Neural-network predictions for real and hypothetical materials (not first-principles results).

interface of In₀.₃₇₅Al₀.₆₂₅As₀.₃₁₂₅Sb₀.₆₈₇₅ with Cd₀.₀₆₂₅Mg₀.₉₃₇₅S₀.₆₈₇₅Se₀.₃₁₂₅, (001) orientation, at the in-plane lattice constant of Zn₀.₁₂₅Cd₀.₈₇₅Se by ML-HSE06 + SOC → predicted energy gap of In₀.₃₇₅Al₀.₆₂₅As₀.₃₁₂₅Sb₀.₆₈₇₅ 1.24 eV
TiRhZn in Pnma, No. 62 by ML-DFT-r2SCAN → ε2^inter(2 eV) 23.7
tetrafluorobenzene in P2₁/c, No. 14 by ML-r2SCAN+rVV10 → hole density-of-states effective mass 8.9 m₀
Cd₃Rh₂PdGaRu₂ in Amm2, No. 38 by ML-DFT-r2SCAN (remark: probably metallic, and in good metals electrons carry most of the heat) → amorphous limit of the lattice thermal conductivity 0.816 W/m·K
B-Zr-N-H glass (16 at.% Zr, 10 at.% N and 7 at.% H, balance B, mass density 2.393 g cm⁻³) by ML-r2SCAN+rVV10 (remark: a learned potential made the glass; the potential biases the coordination) → mean number of nearest neighbours 5.5
RbVMo2H2Cl2O9 in C2/m by ML-r2SCAN shifted to the HSE06 gap → refractive index nc at 589 nm 2.00
Pd₃In₂Sb in Cmcm, No. 63 by ML-DFT-r2SCAN → volume-normalized absorption cross section of a small nanosphere in water (700–1350 nm) 4.64 μm²/μm³
InScTeO₆ in P3̄1c, No. 163 by ML-r2SCAN+U → predicted V(∂Eg^dir/∂V) -8.44 eV
La2CuScS5 in Cmc21 by ML-r2SCAN+rVV10 → first-order pressure coefficient of the electronic gap -20 meV/GPa
Ba₂GeLa₄S₁₀ in P4₂/mbc, No. 135 by ML-r2SCAN+rVV10 and r2SCAN → binding energy E_pol of a hole polaron 77 meV
La2Y14Mg12Al7Ga in P4/nmm by ML-DFT-r2SCAN → lateral contraction ratio ν 0.232
CuC₄N₂H₄Cl₃ in C2/c, No. 15 by ML-r2SCAN+rVV10 → vibrational free energy at 100 K 164.4 meV per atom
CaBiO(VO4) in P-1 by ML-DFT-r2SCAN → electron polaron coupling constant α 5.1
Ca₃Zr₃Si₆Se₁₉S₂ in F4̄3m, No. 216 by ML-DFT-r2SCAN → highest infrared intensity among the vibrational modes 2408 km/mol
Ta₂V₃Co in R3̄m, No. 166 by ML-DFT-r2SCAN → ε2^inter(3 eV) 20.5
BiNaO₂ in P2₁/m, No. 11 by ML-r2SCAN+rVV10 → vibrational free energy at 50 K 47.2 meV per atom